Estimates for ideal, clean interfaces

* MgAu(111) (Pm-3m) on Ta<sub>2</sub>C(0001) (P-3m1): surrogate r2SCAN+rVV10 W<sub>sep</sub> 3.08 J/m²